Estimates for ideal, clean interfaces

| compound | functional | remark | ideal work of separation [J m-2] |
|---|---|---|---|
| Pd3B(001)/LaFeO3(100) interface | estimated r²SCAN+rVV10 | this method failed a lab check: work of separation | 1.8 |
| Pnma Co2Si(001) on Pm-3m YAg(100) | estimated r²SCAN+rVV10 | - | 4 |
| TbZn(110)/Ag4SiO4(111) interface | estimated r²SCAN+rVV10 | this method failed a lab check: work of separation | 3.3 |
| P-6m2 NbN(10-10) on Fdd2 Y3Ge5(001) | estimated r²SCAN+rVV10 | - | 1.5 |
| CoPt(001)/TiAl3(101) interface | estimated r²SCAN+rVV10 | - | 4.3 |
| Fm-3m Pt(100) on R3m KBrO3(11-20) | estimated r²SCAN+rVV10 | this method failed a lab check: work of separation | 0.7 |
| BiAlO3(11-20)/Ga2AsP(112) [zincblende (110)] interface | estimated r²SCAN+rVV10 | - | 1.5 |
| ZrGe(001)/YH2(111) interface | estimated r²SCAN+rVV10 | - | 1.6 |